Surrogate-model predictions

| crystal | method | remark | ideal work of separation [J m⁻²] |
|---|---|---|---|
| hexagonal MnSb(10-10)/hexagonal Pt$_2$Ge(10-11) interface | surrogate r2SCAN+rVV10 | - | 2.26 |
| rhombohedral PdCoO$_2$(0001)/cubic LaH$_2$(111) interface | surrogate r2SCAN+rVV10 | - | 4.94 |
| Ir(111) on VN(110) (rock salt structure) | surrogate r2SCAN+rVV10 | this method has passed no lab check, and failed one on pairs that react | 3.65 |
| NaCl-type HoAs(100)/fcc Cu(110) interface | surrogate r2SCAN+rVV10 | - | 1.9 |
| antifluorite Ir$_2$P(110)/tetragonal Cu$_2$HgGeS$_4$(103) interface | surrogate r2SCAN+rVV10 | this method failed a lab check: work of separation | 1.57 |
| monoclinic Gd$_3$BiO$_3$(20-1)/rhombohedral InSe(0001) interface | surrogate r2SCAN+rVV10 | - | 0.78 |
| cubic La(111)/tetragonal Mo$_3$B$_2$(100) interface | surrogate r2SCAN+rVV10 | - | 3.59 |
| cubic ZrRu(100)/cubic MgPd(110) interface | surrogate r2SCAN+rVV10 | - | 3.08 |